Machine-learning estimates, not calculations

## rhombohedral GeTe(11-20)/cubic Xe(110) interface
estimated r2SCAN+rVV10 results
work of separation: 0.19 J m⁻²

## Fd-3m HfW2(111) on R-3c GaF3(0001)
estimated r2SCAN+rVV10 results
remark: this method failed a lab check: work of separation
work of separation: 3.09 J m⁻²

## cubic Y2C3(110)/monoclinic Ni3Sn4(001) interface
estimated r2SCAN+rVV10 results
work of separation: 1.95 J m⁻²

## tetragonal CoSn2(110)/tetragonal KN3(112) interface
estimated r2SCAN+rVV10 results
remark: this method failed a lab check: work of separation
work of separation: 0.36 J m⁻²

## Ibam SiSe2(110) on Fm-3m LiCl(100)
estimated r2SCAN+rVV10 results
work of separation: 0.18 J m⁻²

## P6/mmm YCu5(10-10) on R-3c ZnCO3(10-14)
estimated r2SCAN+rVV10 results
remark: this method failed a lab check: work of separation
work of separation: 1.39 J m⁻²

## Pm-3m Pd3Sn(100) on Pm-3m SrHg(110)
estimated r2SCAN+rVV10 results
work of separation: 2.7 J m⁻²

## Cmcm NbB(111) on R-3m Ba3V2O8(01-15)
estimated r2SCAN+rVV10 results
remark: this method failed a lab check: work of separation
work of separation: 1.41 J m⁻²

## tetragonal Mo2B(001)/tetragonal Cu2ZnSnS4(100) interface
estimated r2SCAN+rVV10 results
remark: this method failed a lab check: work of separation
work of separation: 3.09 J m⁻²

## orthorhombic MoP2(010)/hexagonal NbB2(10-11) interface
estimated r2SCAN+rVV10 results
work of separation: 1.57 J m⁻²

## orthorhombic Ca2GeO4(010)/orthorhombic ZrO2(210) interface
estimated r2SCAN+rVV10 results
work of separation: 2.24 J m⁻²

## hexagonal AuSn(10-11)/SiC(100) [F-43m] interface
estimated r2SCAN+rVV10 results
remark: this method failed a lab check: work of separation
work of separation: 3.35 J m⁻²